{"formula": "a-Ge35Te31Se34", "xc": "ML-r2SCAN+D3", "remark": "a learned potential made the glass", "formation energy [eV/atom]": -0.06}
{"formula": "a-Ge41Te59", "xc": "ML-r2SCAN+D3", "remark": "a learned potential made the glass", "formation energy [eV/atom]": 0.05}
{"formula": "a-Te15Ga15Ge5S33Se32", "xc": "ML-r2SCAN+D3", "remark": "a learned potential made the glass", "formation energy [eV/atom]": -0.24}
{"formula": "amorphous Ge8Si11Te55Se26", "xc": "ML-r2SCAN+D3", "remark": "a learned potential made the glass", "formation energy [eV/atom]": -0.05}
{"formula": "a-Si35Se65", "xc": "ML-r2SCAN+D3", "remark": "a learned potential made the glass", "formation energy [eV/atom]": -0.39}
{"formula": "amorphous Sr64Si36 oxide", "xc": "ML-DFT-r2SCAN", "remark": "a learned potential made the glass", "formation energy [eV/atom]": -3.17}
{"formula": "amorphous Ge20As18Si16Se36S10", "xc": "ML-r2SCAN+D3", "remark": "a learned potential made the glass", "formation energy [eV/atom]": -0.19}
{"formula": "a-Si0.58Ta0.32Y0.1O1.055N0.703", "xc": "ML-DFT-r2SCAN", "remark": "a learned potential made the glass", "formation energy [eV/atom]": -2.17}
{"formula": "a-Ge20As15Sb34S31", "xc": "ML-r2SCAN+D3", "remark": "a learned potential made the glass", "formation energy [eV/atom]": -0.05}
{"formula": "amorphous 62SiO2–38TiO2 (mol%)", "xc": "ML-DFT-r2SCAN", "remark": "a learned potential made the glass", "formation energy [eV/atom]": -2.94}
{"formula": "a-Si15Ge14Se71", "xc": "ML-r2SCAN+D3", "remark": "a learned potential made the glass", "formation energy [eV/atom]": -0.25}
{"formula": "amorphous 90.1SiO2–7.1Al2O3–2.7La2O3 (mol%)", "xc": "ML-DFT-r2SCAN", "remark": "a learned potential made the glass", "formation energy [eV/atom]": -2.98}
{"formula": "a-Si11Sb15Te74", "xc": "ML-r2SCAN+D3", "remark": "a learned potential made the glass", "formation energy [eV/atom]": 0.05}
{"formula": "amorphous Si60Mg35Sc5 oxide", "xc": "ML-DFT-r2SCAN", "remark": "a learned potential made the glass", "formation energy [eV/atom]": -2.95}
{"formula": "a-Si0.78Sr0.16Sc0.06O1.294N0.344", "xc": "ML-DFT-r2SCAN", "remark": "a learned potential made the glass", "formation energy [eV/atom]": -2.59}
{"formula": "a-Ge0.7Y0.13Sr0.09Ti0.08O1.71N0.09", "xc": "ML-DFT-r2SCAN", "remark": "a learned potential made the glass", "formation energy [eV/atom]": -2.39}
{"formula": "amorphous Ta62As38 oxynitride with 39% N", "xc": "ML-DFT-r2SCAN", "remark": "a learned potential made the glass", "formation energy [eV/atom]": -1.84}
{"formula": "a-AlO0.75N0.5", "xc": "ML-DFT-r2SCAN", "remark": "a learned potential made the glass", "formation energy [eV/atom]": -2.29}
{"formula": "amorphous Ga10Ge6S84", "xc": "ML-r2SCAN+D3", "remark": "a learned potential made the glass", "formation energy [eV/atom]": -0.13}
{"formula": "amorphous 92SiO2–8SrO (mol%)", "xc": "ML-DFT-r2SCAN", "remark": "a learned potential made the glass", "formation energy [eV/atom]": -2.95}
{"formula": "a-Mg0.54Ga0.35Ti0.11O1.067N0.145", "xc": "ML-DFT-r2SCAN", "remark": "a learned potential made the glass", "formation energy [eV/atom]": -2.41}
{"formula": "amorphous Ge11Sb13Se60Te16", "xc": "ML-r2SCAN+D3", "remark": "a learned potential made the glass", "formation energy [eV/atom]": -0.08}
{"formula": "amorphous Si49Sc28Al23 oxide", "xc": "ML-DFT-r2SCAN", "remark": "a learned potential made the glass", "formation energy [eV/atom]": -3.16}
{"formula": "a-Sb12Ge14S74", "xc": "ML-r2SCAN+D3", "remark": "a learned potential made the glass", "formation energy [eV/atom]": -0.14}
{"formula": "a-Ge42Si6Se52", "xc": "ML-r2SCAN+D3", "remark": "a learned potential made the glass", "formation energy [eV/atom]": -0.16}
{"formula": "a-As29Si71", "xc": "ML-r2SCAN+D3", "remark": "a learned potential made the glass", "formation energy [eV/atom]": -0.35}
{"formula": "amorphous Ge45Se55", "xc": "ML-r2SCAN+D3", "remark": "a learned potential made the glass", "formation energy [eV/atom]": -0.16}
{"formula": "a-Si0.9Sc0.1O1.698N0.168", "xc": "ML-DFT-r2SCAN", "remark": "a learned potential made the glass", "formation energy [eV/atom]": -2.77}
{"formula": "a-Ga14Ge8Sb5Te73", "xc": "ML-r2SCAN+D3", "remark": "a learned potential made the glass", "formation energy [eV/atom]": -0.05}
{"formula": "a-As33Sb10Te57", "xc": "ML-r2SCAN+D3", "remark": "a learned potential made the glass", "formation energy [eV/atom]": 0.10}
{"formula": "a-Ga17As4S79", "xc": "ML-r2SCAN+D3", "remark": "a learned potential made the glass", "formation energy [eV/atom]": -0.19}
{"formula": "amorphous Al76Si19Ti5 oxide", "xc": "ML-DFT-r2SCAN", "remark": "a learned potential made the glass", "formation energy [eV/atom]": -3.08}